Output of a DFT surrogate for possibly hypothetical materials.

Q: What does ML-r2SCAN+rVV10 give for Sc2Ga2Sb8Pd (R3m)?
A: The DOS at the Fermi level is 0.282 per eV per atom.

Q: What does ML-r2SCAN meta-GGA give for Sc₃In₆FeIr₈Ru₂Au₄ (#6)?
A: The DOS at the Fermi level is 0.351 per eV per atom.

Task: estimate the ML-r2SCAN meta-GGA result for CaMgPd₂ (#164).
Answer: DOS at the Fermi level 0.403 per eV per atom

Q: What does ML-r2SCAN+rVV10 give for Cs₄Bi₂Sb (#122)?
A: The DOS at the Fermi level is 0.673 per eV per atom.

Q: What does ML-r2SCAN meta-GGA give for Hf₂Fe₅GaB₂ (#127)?
A: The DOS at the Fermi level is 0.598 per eV per atom.

Q: What does ML-r2SCAN meta-GGA give for CuNi₁₂B₆ (#148)?
A: The DOS at the Fermi level is 0.453 per eV per atom.

Q: What does ML-r2SCAN meta-GGA give for SrCaFe₂₄P₁₂ (#123)?
A: The DOS at the Fermi level is 0.466 per eV per atom.

Q: What does ML-r2SCAN meta-GGA give for TiMo₂Fe₆ (#12)?
A: The DOS at the Fermi level is 0.73 per eV per atom.

Q: What does ML-r2SCAN meta-GGA give for Sr₂Pd₂Zn (#15)?
A: The DOS at the Fermi level is 0.390 per eV per atom.

Q: What does ML-r2SCAN+rVV10 give for Ba8Rh2Zn (C2/m)?
A: The DOS at the Fermi level is 0.75 per eV per atom.

Task: estimate the ML-r2SCAN meta-GGA result for Zr3Pd2MgZnAl2 (Amm2).
Answer: DOS at the Fermi level 0.535 per eV per atom

Q: What does ML-r2SCAN+rVV10 give for PrNiP (#194)?
A: The DOS at the Fermi level is 0.590 per eV per atom.

Task: estimate the ML-r2SCAN meta-GGA result for Ti₃MoRh₂ (#65).
Answer: DOS at the Fermi level 0.379 per eV per atom

Task: estimate the ML-r2SCAN meta-GGA result for Sr2Au3 (Immm).
Answer: DOS at the Fermi level 0.410 per eV per atom

Task: estimate the ML-r2SCAN meta-GGA result for Mg2Co3SiS8 (R-3m).
Answer: DOS at the Fermi level 0.324 per eV per atom

Q: What does ML-r2SCAN meta-GGA give for HfMn₆Mo (#123)?
A: The DOS at the Fermi level is 0.652 per eV per atom.

Task: estimate the ML-r2SCAN meta-GGA result for Hf₃BeCr₅SiSb (#123).
Answer: DOS at the Fermi level 0.458 per eV per atom

Task: estimate the ML-r2SCAN meta-GGA result for Sc₃Cr₃Ga₇Fe₅Ge₆ (#65).
Answer: DOS at the Fermi level 0.382 per eV per atom

Q: What does ML-r2SCAN meta-GGA give for Y₂MgAl₂ (#65)?
A: The DOS at the Fermi level is 0.671 per eV per atom.

Q: What does ML-r2SCAN meta-GGA give for BaPdIn₄ (#63)?
A: The DOS at the Fermi level is 0.367 per eV per atom.

Task: estimate the ML-r2SCAN meta-GGA result for PdRhMn₂ (#63).
Answer: DOS at the Fermi level 0.531 per eV per atom

Task: estimate the ML-r2SCAN+rVV10 result for BaSrCuAl (#160).
Answer: DOS at the Fermi level 0.75 per eV per atom

Q: What does ML-r2SCAN+rVV10 give for Ge4GaSn2Sb (I4/mmm)?
A: The DOS at the Fermi level is 0.339 per eV per atom.

Q: What does ML-r2SCAN meta-GGA give for Ga₅AlSn (#123)?
A: The DOS at the Fermi level is 0.384 per eV per atom.

Q: What does ML-r2SCAN meta-GGA give for Ca2Y2SnGe3 (Cmme)?
A: The DOS at the Fermi level is 0.367 per eV per atom.

Q: What does ML-r2SCAN meta-GGA give for YV6Ir2 (P-1)?
A: The DOS at the Fermi level is 0.75 per eV per atom.

Q: What does ML-r2SCAN meta-GGA give for YCu5Al2 (P4322)?
A: The DOS at the Fermi level is 0.388 per eV per atom.

Q: What does ML-r2SCAN meta-GGA give for Sc2GaZn2 (C2/c)?
A: The DOS at the Fermi level is 0.622 per eV per atom.

Task: estimate the ML-r2SCAN meta-GGA result for La₂NiCu₂ (#191).
Answer: DOS at the Fermi level 0.72 per eV per atom

Task: estimate the ML-r2SCAN meta-GGA result for CaMg₅In₂ (#71).
Answer: DOS at the Fermi level 0.354 per eV per atom

Q: What does ML-r2SCAN+rVV10 give for AuSn₂P (#166)?
A: The DOS at the Fermi level is 0.334 per eV per atom.

Q: What does ML-r2SCAN meta-GGA give for SiCrB₂ (#38)?
A: The DOS at the Fermi level is 0.174 per eV per atom.